Surrogate-model predictions

BAs, Pt_i carrying total charge 0, zinc-blende / surrogate HSE06 / long-range migration barrier 1.18 eV